Compound, Space group, System, Functional, Result
AgPb4(PO4)6, #2, -, ML-r2SCAN shifted to the HSE06 gap, direct absorption edge (α = 1 μm⁻¹) 1.63 eV
C28H28Br2F4O10Zn, P-1, -, ML-r2SCAN+rVV10 shifted to the HSE06 gap, birefringence (λ = 589 nm) 0.34
HfSr2AlO, #123, -, ML-r2SCAN+rVV10, E_coh 4.65 eV per atom
Mo6Pd6C, Fd-3m, -, ML-r2SCAN, longitudinal speed of sound 6.00 km s⁻¹
LiIn2GaTe2AsP, #115, -, ML-r2SCAN+rVV10, Young modulus 58 GPa
TiN(001) coating on YVO4(100), -, -, ML-r2SCAN+rVV10, equilibrium interface separation d_eq 1.99 Å
Zr6Ga6Sn2C9, #164, -, ML-r2SCAN+rVV10, total DOS at the Fermi energy 0.175 per eV per atom
BaSrCu12O8, #85, -, ML-r2SCAN+U+rVV10, largest atomic magnetic moment 0.61 μ_B
PrIr4Ga, #187, -, ML-r2SCAN, calculated density 15.4 g/cm3
CaNiC2O6, #15, T = 300 K, ML-r2SCAN+U, anharmonic phonon linewidth as a percentage of phonon frequency (weighted by heat capacity) 2.11
Ca21Mg8Au8, Imm2, -, ML-r2SCAN, product of resistivity and electron mean free path along the least favourable axis 33.5 ×10⁻¹⁶ Ω m²
Si2O(PO4)2, #1, -, ML-PBEsol, index of refraction 1.573
Cd4Ga6O12Te, #217, -, ML-r2SCAN, F_vib(298 K) 23 meV per atom
Ti6In2O, #225, -, ML-r2SCAN, electrical resistivity times electron MFP 53.4 ×10⁻¹⁶ Ω m²
R-3m Sb2Te3(0001) on Fm-3m LaN(100), -, -, ML-r2SCAN+rVV10, potential step due to the interface dipole 1.53 eV
La2CdTcO6, R-3, -, ML-r2SCAN+U, F_vib(100 K) 51.0 meV per atom
Al7InSn4S16, #82, -, ML-r2SCAN, pressure derivative of the band gap -75 meV/GPa
SRhCuSi2, #162, -, ML-r2SCAN, elastic constant C12 96 GPa
Cs4Hg3Cl10, R-3c, -, ML-r2SCAN+U+rVV10 shifted to the HSE06 gap, direct absorption edge (α = 1 μm⁻¹) 3.46 eV
Sc2Ge2O7, Fd-3m, -, ML-r2SCANh, predicted minimum direct energy gap 5.40 eV
Zr3YAl8, #160, -, ML-r2SCAN, imaginary part of the interband dielectric function at 1.25 eV 30.8
Ba2Au5Ge3, #72, -, ML-r2SCAN, V/N 23.3 Å³/atom
HfZrFeGe, #6, -, ML-r2SCAN, largest atomic magnetic moment 2.30 μ_B
Ag8BaSn7F48, C2/m, -, ML-r2SCAN, E_coh 3.56 eV per atom